Surrogate-model predictions

With ML-HSE, we obtain for the Y_Ga–Cd_Ga pair in gallium nitride (remark: shallow levels aren't counted) a transition level ε(+/0) measured from the VBM of 0.01 eV. With estimated r²SCAN, we obtain for migration of the Zr interstitial in tetragonal tin monoxide (+4 charge state) a migration barrier of 1.27 eV. With estimated HSE, we obtain for diffusion of the Ga_Al-V_Al complex in aluminum arsenide (-3 charge state) a migration barrier of 1.99 eV. With estimated HSE, we obtain for Cd migration by the interstitial mechanism in YF3 (space group Pnma) (orthorhombic, charge 0) a migration barrier of 0.54 eV. With surrogate HSE, we obtain for Cd on Ga's site next to Sn on Ga's site in zinc-blende GaP (space group F-43m) an association energy (> 0 is attractive) for Fermi energy at mid-gap of 0.34 eV. With estimated HSE, we obtain for the Cuᵢ–In_Zr pair in monoclinic zirconia (space group P2₁/c) (remark: shallow levels aren't counted) a transition level ε(2+/+) measured from the VBM of 0.65 eV. With estimated HSE, we obtain for the Cd_In–Be_Ga pair in CuAu-I ordered In₀.₅Ga₀.₅As (space group P4̄m2) (an ordered alloy) an association energy (> 0 is attractive) for Be_Ga (q = -1) + Cd_In (q = -1) -> (Be_Ga-Cd_In) (q = -2) of -0.3 eV. With ML-estimated HSE, we obtain for Fe migration by the interstitial mechanism in SiC (space group F-43m) (3C, charge +3) a migration barrier of 2.99 eV. Calculations on the Si_Al–As_N pair in aluminum nitride with ML-estimated HSE (remark: shallow levels aren't counted) yield a transition level ε(3+/2+) measured from the VBM of 0.07 eV. Calculations on interstitial F next to interstitial Mn in MgO (space group Fm-3m) with ML-estimated HSE yield an association energy (> 0 is attractive) for neutral defects of 4.26 eV. Calculations on migration of the Sb interstitial in β-silicon nitride (-1 charge state) with ML-r²SCAN yield a migration barrier of 0.34 eV. Calculations on migration of the H interstitial in bulk 2H-tungsten diselenide (-1 charge state) with surrogate r²SCAN yield a migration barrier of 0.69 eV. Calculations on the Fᵢ–Mg_Ga pair in gallium arsenide with ML-estimated HSE yield an association energy (> 0 is attractive) for Mg_Ga (q = -1) + Fᵢ (q = +1) -> (Mg_Ga-Fᵢ) (q = 0) of 0.72 eV. Calculations on migration of the Mo interstitial in anatase titanium dioxide (+6 charge state) with ML-predicted HSE yield a migration barrier of 2.29 eV. With ML-predicted HSE, we obtain for the Liᵢ–In_Zn pair in zinc oxide an association energy (> 0 is attractive) for Fermi energy at the valence band edge of -0.49 eV. Calculations on the V_Sn–As_O pair in rutile tin dioxide (space group P4₂/mnm) with surrogate HSE yield an association energy (> 0 is attractive) for Fermi energy at mid-gap of 7.05 eV. Calculations on Sc on B's site next to interstitial Ni in cubic BAs (space group F-43m) with ML-predicted HSE yield an association energy (> 0 is attractive) for Sc_B (q = 0) + Niᵢ (q = 0) -> (Sc_B-Niᵢ) (q = 0) of 0.19 eV. With ML-estimated HSE, we obtain for the Ga_Se–Cl_Se pair in zinc selenide (remark: shallow levels aren't counted) a transition level ε(2+/+) measured from the VBM of 0.28 eV. Calculations on the Sn_W–Sn_W pair in 2H-tungsten disulfide (space group P6₃/mmc) with ML-estimated HSE yield an association energy (> 0 is attractive) for neutral defects of -0.09 eV. Calculations on B on Hf's site next to Nb on Hf's site in monoclinic HfO2 (space group P21/c) with estimated HSE (remark: shallow levels aren't counted) yield a transition level ε(-/2-) measured down from the CBM of 1.04 eV. With ML-HSE, we obtain for Zr on Mo's site next to a vacancy of S in 2H-MoS2 (space group P63/mmc) (remark: shallow levels aren't counted) a transition level ε(0/-) measured from the VBM of 0.07 eV. Calculations on the Gaᵢ–V_O pair in β-gallium oxide with ML-predicted HSE yield an association energy (> 0 is attractive) for V_O (q = 0) + Gaᵢ (q = +3) -> (V_O-Gaᵢ) (q = +3) of 1.1 eV. Calculations on C on Al's site next to Se on O's site in α-Al2O3 (space group R-3c) with ML-predicted HSE (remark: shallow levels aren't counted) yield a transition level ε(2-/3-) measured from the VBM of 6.1 eV. Calculations on the Pd_C–B_C pair in diamond (carbon) with surrogate HSE (remark: shallow levels aren't counted) yield a transition level ε(0/-) measured from the VBM of 2.75 eV.